Rough figures, taken from calculations and perturbed at random

When substitutional N on the P site paired with S at a site normally held by P at nearest-neighbour distance in zinc-blende GaP is calculated with approximate HSE06 (remark: the host may rearrange around N_P–S_P(-1)), the transition level for +1/-1 relative to the VBM is 2.28 eV.